crystal  space group  system  method  result
TiHf3Y3N8  R-3m, no. 166  -  ML-r²SCAN  K0 203 GPa
Zr4Ga2Ir6Rh3  Imma  (110) surface  ML-r²SCAN  Ead of H using r²SCAN -0.93 eV